# Estimates from a network trained on simulations for possibly hypothetical materials (not simulated directly)

1. Sr3CaSc8Sn12Pd12 in Amm2: ML-r²SCAN stiffness coefficient c66 52.0 GPa
2. Mn16Si7GeSe28S4 in P2_1/c: ML-GGA-PBEsol magnetization 0.003 T
3. KAlH4 in Pnma: ML-r²SCAN v_l 4.18 km/s
4. SrZnP in Pnma: ML-r²SCAN elastic modulus 80 GPa
5. CsBa2Li4Zr2F19 in Pmn2_1: ML-r²SCAN bandgap pressure coefficient α_P 1 meV/GPa
6. Sb10H6Cl6N2Zn in P-4b2: ML-r²SCAN+rVV10 Poisson's ratio (μ) 0.319
7. A15 Nb3Au(110)/hexagonal Mg(0001): ML-r²SCAN+rVV10 junction contact potential 0.38 eV
8. beryllium silicon nitride in I-42d: ML-r²SCAN largest energy harvesting figure of merit e_31,f²/ε 0.19 GPa
9. Ti4Al7GaNi24 in Cmmm: ML-r²SCAN real dielectric function ε_1(633 nm) -6.5
10. Ta3VMn2 in R-3m: ML-r²SCAN minimum unscreened plasma frequency 3.67 eV
11. V5Y in Cmmm: ML-r²SCAN spin polarization at the Fermi level 2 %
12. As3Te in Cmcm: ML-r²SCAN+rVV10 ε_2^inter(1.25 eV) 42.6
13. B-terminated MoB2(0001)–Pd(111) interface: ML-r²SCAN+rVV10 (remark: this method failed a lab check) Young–Dupré contact angle 6 °
14. Cd2CaMoO6 in I-42d: ML-r²SCAN shifted to the HSE06 gap estimated E_onset − E_g 0.366 eV
15. AcOsH5 in P1: ML-r²SCAN maximum longitudinal piezoelectric voltage coefficient g_33* 93 mV m/N
16. Sr3MgPdO6 in Cmce: ML-r²SCAN shifted to the HSE06 gap maximum theoretical PV efficiency for a 0.5-micrometer-thick absorber (direct absorption only) 0.4 %
17. MgZn3Co4Te6S2 in C2/c: ML-r²SCAN+rVV10 cell volume per atom 23.6 Å³ per atom
18. Ba2As4InGa3 in P-4m2: ML-r²SCAN stiffness coefficient c33 88 GPa
19. Au5Zn4Fe in P4/mmm: ML-r²SCAN ε_2^inter(5 eV) 4.38
20. CdZnTi2O6 in C2/c: ML-HSE electronic polarizability α_e 15.1 Å³ per formula unit
21. AlTi2NiO6 in P1: ML-r²SCAN+U max. atomic-sphere spin moment m_s 1.63 μB
22. KTeO3Br in Cmcm: ML-r²SCAN density of states effective mass for electrons 0.70 m_0
23. Fe3Si3Te2O16 in P1: ML-r²SCAN+U shifted to the HSE06 gap maximum theoretical PV efficiency for a 0.5-micrometer-thick absorber (direct absorption only) 4.5 %
24. V4Pu2SbSe in P-6m2: ML-r²SCAN 633 nm reflectance 51.8 %